It is known that Al$_{15}$Si$_4$ has an ML-estimated bulk modulus of 57 GPa.
It is known that Zr$_2$ZnC has an ML-estimated bulk modulus of 134 GPa.
It is known that Ca$_{0.97}$Ti$_{0.52}$Si$_{1.41}$Se$_{0.09}$O$_5$ has an ML-estimated bulk modulus of 146 GPa.
It is known that CsW$_3$O$_9$ has an ML-estimated bulk modulus of 86 GPa.
It is known that IrSn2O6 has an ML-estimated bulk modulus of 313 GPa.
It is known that IrFe$_4$ has an ML-estimated bulk modulus of 189 GPa.